Q: What does ML-r2SCAN meta-GGA give for a (100) slab of orthorhombic aluminium molybdate?
A: The ionization potential (IP) is 8.4 eV.

Task: estimate the ML-r2SCAN meta-GGA result for Ti₅H₄S₂ (No. 72).
Answer: free-carrier plasma frequency 2.3 eV

Task: estimate the ML-r2SCAN meta-GGA result for a Pt₃Ni electrode on amorphous SiO₂ (remark: a learned potential made the glass).
Answer: unrelaxed work of adhesion 0.5 J/m^2

Q: What does ML-r²SCAN with HSE06 band edges give for FeCo2Ga on diamond(110) (remark: this method failed a lab check)?
A: The electron injection barrier is 4.2 eV.

Task: estimate the ML-r²SCAN+U+rVV10 result for KTl2Cu2F7 (I4/mmm).
Answer: formation energy -2.1 eV/atom

Q: What does ML-r²SCAN+rVV10 with HSE06 band edges give for NiAl(110) bonded to LaPO₄(010)?
A: The electron injection barrier is 3.4 eV.

Task: estimate the ML-r2SCAN meta-GGA result for ZnNdSi (No. 109).
Answer: free-carrier plasma frequency 3.7 eV

Q: What does ML-r2SCAN meta-GGA give for the a-SiO₂/a-HfO₂ interface with Dy–W oxide interlayer (cation ratio 50:50, total cation dose 10.9×10¹⁴ cm⁻²) (remark: a learned potential made the glass; this method failed a lab check; the HfO2 is largely crystalline)?
A: The shift in threshold voltage is -0.21 V.